Estimates for ideal, clean interfaces

* La (001) bonded to zircon-structured YPO₄ (100): ML-predicted r2SCAN+rVV10 (remark: this method failed a lab check: a work of adhesion's change between two substrates) W_sep 1.13 J m⁻²
* P4/mmm MnIr(101) on P213 RhSi(100): ML-predicted r2SCAN+rVV10 W_sep 3.6 J m⁻²
* CdTe (110) (F4̄3m) on a ZnF₂ (110) (P4₂/mnm) substrate: ML-predicted r2SCAN+rVV10 W_sep 0.61 J m⁻²
* Bi₄Se₃ (0001) (R3̄m) on a Cu₃Sn (021) (Pmmn) substrate: ML-predicted r2SCAN+rVV10 W_sep 0.75 J m⁻²
* Pmn21 Te2SO7(010) on R-3m RbLaS2(10-14): ML-predicted r2SCAN+rVV10 W_sep 0.24 J m⁻²
* Lu (0001) (P6₃/mmc) on a Tl (0001) (P6₃/mmc) substrate: ML-predicted r2SCAN+rVV10 W_sep 2.19 J m⁻²
* Al (100) (Fm3̄m) on a Hf₅Si₃ (101̄0) (P6₃/mcm) substrate: ML-predicted r2SCAN+rVV10 W_sep 3.59 J m⁻²
* Pm-3m MgPd(110) on Pnma PdSi(101): ML-predicted r2SCAN+rVV10 W_sep 2.41 J m⁻²